{"formula": "LaPO4(010) covered by CoAl(110)", "xc": "ML-r2SCAN+rVV10", "remark": "this method failed a lab check", "contact angle [degrees]": 140}
{"formula": "RhSi(110) covered by Ni(111)", "xc": "ML-r2SCAN+rVV10", "remark": "this method failed a lab check", "contact angle [degrees]": 61}
{"formula": "V2C(111) covered by Pd(111)", "xc": "ML-r2SCAN+rVV10", "remark": "this method failed a lab check", "contact angle [degrees]": 0}
{"formula": "Cu2O(111) covered by Pt(111)", "xc": "ML-r2SCAN+rVV10", "remark": "this method failed a lab check", "contact angle [degrees]": 86}
{"formula": "C49-type TiSi2(010) covered by Na(110)", "xc": "ML-r2SCAN+rVV10", "remark": "this method failed a lab check", "contact angle [degrees]": 1}
{"formula": "YTaO4(010) covered by RuAl(110)", "xc": "ML-r2SCAN+rVV10", "remark": "this method failed a lab check", "contact angle [degrees]": 132}
{"formula": "Ta-terminated TaB2(0001) covered by Pd(111)", "xc": "ML-r2SCAN+rVV10", "remark": "this method failed a lab check", "contact angle [degrees]": 0}
{"formula": "Pt(001) on Hf-ended HfB2(0001) (aluminium diboride structure)", "xc": "ML-r2SCAN+rVV10", "remark": "this method failed a lab check", "contact angle [degrees]": 0}
{"formula": "Pt3Sn(111) on TaN(10−10) (tungsten carbide structure)", "xc": "ML-r2SCAN+rVV10", "remark": "this method failed a lab check", "contact angle [degrees]": 86}
{"formula": "Zn(0001) on GeO2(0001) (quartz structure)", "xc": "ML-r2SCAN+rVV10", "remark": "this method failed a lab check", "contact angle [degrees]": 116}
{"formula": "Sc2O3(110) covered by CuPd(110)", "xc": "ML-r2SCAN+rVV10", "remark": "this method failed a lab check", "contact angle [degrees]": 110}
{"formula": "Cu(001) on KTaO3(110) (cubic perovskite structure)", "xc": "ML-r2SCAN+rVV10", "remark": "this method failed a lab check", "contact angle [degrees]": 123}